In place of calculations or measurements, all entries below give a machine-learned model's estimate of what the named method would yield. Some random noise has been added.

In the case of substitutional B on the Si site at the interface between VPt$_{3}$ (relaxed from COD 2311011) and SiGe(001) (remark: an idealized interface), the solute segregation energy (energy with the dopant at its preferred interface site less that with it in the semiconductor) from ML-estimated r²SCAN is -0.06 eV.
What does ML-estimated r²SCAN give for the bulk-to-interface transfer energy (dopant energy at the best interface site minus that in the semiconductor) of Be on a host lattice site at the plane of contact between AuCu$_{3}$ and silicon(001) (remark: an idealized interface)? -1.5 eV.
Modelling substitutional Se on the Si site located at the silicon(001)/rhodium germanide boundary (remark: an idealized interface) with ML-estimated r²SCAN, one finds that the interface segregation energy (referenced to the dopant inside the semiconductor, negative if the best interface site attracts it) is -2.1 eV.
Modelling N at an interstitial site at the interface between La$_{5}$Si$_{3}$ and silicon(001) (remark: an idealized interface) with ML-estimated r²SCAN, one finds that the bulk-to-interface segregation energy is -2.6 eV.
Going by ML-estimated r²SCAN, the best-site segregation energy (interface minus semiconductor interior) for an interstitial Ti atom sitting between the vanadium film and the silicon(110) surface (remark: an idealized interface) should be -1.9 eV.
If ML-estimated r²SCAN is used for Sb at a site normally held by Si at the buried interface of trichromium silicide-covered silicon(001) (remark: an idealized interface), the resulting solute segregation energy (energy with the dopant at its preferred interface site less that with it in the semiconductor) is -0.73 eV.
